Formula & Space group & System & Method & Remark & Result \\
\hline
amorphous C85Si9N6 (density 2.196 g/cm³) & - & - & ML-r²SCAN+rVV10 & a learned potential made the glass & E-modulus 220 GPa \\
amorphous 23.2Nb2O5–38.7TeO2–32.3HfO2–5.8P2O5 (mol%) & - & - & ML-r²SCAN+rVV10 & a learned potential made the glass & E-modulus 69 GPa \\
Ge1 Pt1 Ti1 & #216 & diffusion of interstitial Ge, path: the easiest & ML-HSE06 on a learned potential's paths & - & Em 1.16 eV \\
Ag3 Cu1 Ga3 Rh1 Sc5 & #123 & - & ML-r2SCAN meta-GGA & - & modulus of rigidity 41.2 GPa \\
(110)-oriented Cr4 Nb1 O4 surface & #87 & - & ML-r2SCAN meta-GGA & - & E_vac − EF 3.33 eV \\
Cu6 O5 Rb4 & #176 & - & ML-r²SCAN+U and HSE06 & - & optical dielectric constant 3.33 \\
Pt3Ni & Pmmn & (110) surface & ML-r2SCAN meta-GGA & - & E_vac − EF 5.30 eV \\
Pt1 Si1 Zr1 & #216 & - & ML-r2SCAN meta-GGA & - & εs 20.3 \\
scheelite YPO4 & - & P on the Y site (PY) & ML-r²SCAN with HSE06 band edges & further charges may be stable & (0/+) defect level above the top of the valence band 1.78 eV \\
(120)-oriented Mg3 N4 W1 surface & #31 & - & ML-r²SCAN+rVV10 & - & surface energy 1.51 J m-2 \\
interface of Si0.4375Ge0.4375Sn0.125 with SiGe (Ge fraction 0.28125) (substrate: Si0.75Ge0.25(001)) & - & - & ML-HSE06 + SOC & this method failed a lab check & electron barrier from Si0.4375Ge0.4375Sn0.125 into Si0.71875Ge0.28125 -0.06 eV \\
(001)-oriented As2 Au1 Pr1 surface & #129 & - & ML-r²SCAN+rVV10 & - & E_vac − EF 5.18 eV \\
Cu2NiO4 & C2/c & - & ML-r²SCAN+U & - & average linear thermal expansion coefficient at 300 K 9.3 ×10⁻⁶ K⁻¹ \\
titanium disilicide (010) (Fddd) on a LaCuO2(01-12) substrate & - & - & ML-r²SCAN+rVV10 with HSE06 band edges & this method failed a lab check & electron injection barrier 1.22 eV \\
Ba3As2O8(01-12)/rhombohedral barium titanate (11-20) junction & - & - & ML-r²SCAN+rVV10 with HSE06 band edges & - & hole barrier from Ba3As2O8 into BaTiO3 -0.49 eV \\
Ge1 Pt1 & #198 & - & ML-r2SCAN meta-GGA & - & electrical resistivity at 300 K 50 μΩ·cm \\